Read every value below as a machine-learned estimate of what the stated method would give, not as a calculation or measurement. Some random noise has been added.

Applied to a single Cr interstitial at the TiSi$_2$/Ge(110) interface (remark: an idealized interface), estimated DFT-r2SCAN gives the dopant segregation energy (best interface site relative to the semiconductor interior, negative if the interface is preferred) as -2.60 eV.
Property: pair binding energy (neutral pair from neutral constituents, positive = bound); system: a pair made of a rhenium substitutional on tin and a zirconium substitutional on tin in cassiterite (tin dioxide); estimated DFT-HSE06 value: about 0.40 eV.
This section concerns one Cu atom in an interstitial position trapped by the BeV cluster in Si, whose sequential binding energy (energy with which the preformed neutral cluster holds one further neutral interstitial) in estimated DFT-HSE06 is 3.55 eV.
Modelling a magnesium substitutional on titanium complexed with zirconium in an interstitial position in tetragonal strontium titanate (I4/mcm, tetragonal) with estimated DFT-HSE06, one finds that the complex binding energy (neutral defects, positive means attraction) is 5.4 eV.
Note on the Ta(110)/YF$_3$(111) (β-YF3 structure) stack with 13.4 atoms of Cl per square nanometre between the layers (remark: this method failed a lab check: a work of adhesion's change between two substrates): relaxed work of adhesion with estimated r2SCAN+rVV10 is 0.52 J/m².
Going by estimated DFT-r2SCAN, the bulk-to-interface transfer energy (dopant energy at the best interface site minus that in the semiconductor) for As at a site normally held by Si at an interface site in the amorphous Dy$_{0.9}$Si$_{0.1}$O$_{1.55}$/SiGe(001) stack (remark: an idealized interface; a learned potential made the glass) should be -0.57 eV.
Q: What is the estimated DFT-r2SCAN interfacial dopant segregation energy for an interstitial Zr atom at the Ge(001) face beneath a layer of ZrGe$_2$ (remark: an idealized interface)? A: -3.4 eV.
According to estimated r2SCAN+rVV10, the film-substrate work of separation (including relaxation, with the impurity remaining on the surface where it is more stable) for a film of CuZn(110) on MgO(110) (rock salt structure) with 0.58 ML of B at the interface (remark: this method failed a lab check: a work of adhesion's change between two substrates) equals 2.0 J/m².
What does estimated DFT-r2SCAN give for the segregation energy (dopant energy at the best interface site minus that inside the semiconductor) of an extra Hf atom between lattice sites at the interface of Si(001) with an overlayer of amorphous HfTiO$_4$ (remark: an idealized interface; a learned potential made the glass)? about -2.9 eV.
Estimated interface segregation energy (referenced to the dopant inside the semiconductor, negative if the best interface site attracts it) for a single N interstitial at the boundary between Si(001) and a film of Hf$_4$CuSi$_4$ (remark: an idealized interface) (estimated DFT-r2SCAN): -2.06 eV.
If you need the relaxed separation work (lower of the values for leaving the impurity on the film or on the substrate) for Sn(100)/Nb-terminated Nb$_2$AlC(0001) (211 MAX structure) with 6.0 atoms of Si per square nanometre between film and substrate (remark: this method has passed no lab check, and failed one on pairs that react), estimated r2SCAN+rVV10 gives 2.0 J/m².
Turning to the (Hfᵢ + Hfᵢ) complex in cuprite Cu₂O, the estimated DFT-HSE06 pair binding energy for neutral pair from neutral constituents (> 0 is attractive) amounts to about 2.41 eV.
Estimated r2SCAN+rVV10 puts the interfacial work of separation (both surfaces relaxed, impurity retained by the one that binds it more strongly) for the Cr(110)-on-Ta$_2$C(01$\bar{1}$1) (anti-CdI2 structure) interface carrying F at 10.3 atoms per nm² (remark: this method has passed no lab check, and failed one on pairs that react) at 1.1 J/m².
Within estimated DFT-HSE06, the association energy (isolated defects minus complex) for neutral pair from neutral constituents for a titanium interstitial defect neighboring a carbon interstitial defect in diamond-cubic germanium (Fd3̄m, #227) comes to 2.13 eV.
This section concerns Cl on S's site next to Cl on S's site in 2H-MoS2 (P63/mmc), whose E$_b$ (neutral pair from neutral constituents, > 0 is attractive) in estimated DFT-HSE06 is 0.2 eV.
